Estimated by a model fitted to DFT

With ML-predicted r2SCAN+rVV10, we obtain for Ti3O(10-11) with a Ni3Sn4(100) overlayer a work of separation of 3.8 J/m². With ML-predicted r2SCAN+rVV10, we obtain for CuMnAs(100) with a BiTi8O7(010) overlayer a work of separation of 1.9 J/m². Calculations on lead bromide (100) with a silver(111) overlayer with ML-predicted r2SCAN+rVV10 (remark: this method failed a lab check: work of separation) yield a work of separation of 0.3 J/m². With ML-predicted r2SCAN+rVV10, we obtain for zinc aluminate (110) with a bismuth indate (100) overlayer a work of separation of 2.7 J/m². With ML-predicted r2SCAN+rVV10, we obtain for osmium diantimonide (110) with a calcium(110) overlayer (remark: this method failed a lab check: work of separation) a work of separation of 2.1 J/m². Calculations on Pm-3n Nb3Te(100) on Pnma Ru4Si3(001) with ML-predicted r2SCAN+rVV10 yield a work of separation of 4.3 J/m². With ML-predicted r2SCAN+rVV10, we obtain for CuPN2(100) with a BiTi8O7(010) overlayer (remark: this method failed a lab check: work of separation) a work of separation of 2.5 J/m². Calculations on chromium dioxide (100) with a dimolybdenum nitride (001) overlayer with ML-predicted r2SCAN+rVV10 yield a work of separation of 2.8 J/m². With ML-predicted r2SCAN+rVV10, we obtain for PtIn2(111) with an aluminum(100) overlayer a work of separation of 1.5 J/m². Calculations on thorium disulfide (100) with a titanium trialuminide (001) overlayer with ML-predicted r2SCAN+rVV10 (remark: this method failed a lab check: work of separation) yield a work of separation of 1.6 J/m². With ML-predicted r2SCAN+rVV10, we obtain for ZrRh3(110) with an ytterbium(100) overlayer a work of separation of 3.3 J/m². With ML-predicted r2SCAN+rVV10, we obtain for I4/mmm ZrH2(101) on P-3m1 Ti2O(01-11) a work of separation of 2.3 J/m². Calculations on BaCu2O2(100) with a dimolybdenum nitride (101) overlayer with ML-predicted r2SCAN+rVV10 (remark: this method failed a lab check: work of separation) yield a work of separation of 2.5 J/m². With ML-predicted r2SCAN+rVV10, we obtain for vanadium(110) with a pentamolybdenum trisilicide (100) overlayer a work of separation of 5.1 J/m². With ML-predicted r2SCAN+rVV10, we obtain for PrMg2(100) with a cubic tantalum nitride (100) overlayer a work of separation of 2.1 J/m². With ML-predicted r2SCAN+rVV10, we obtain for rubidium auride oxide (100) with a bismuth oxyiodide (001) overlayer a work of separation of 0.3 J/m².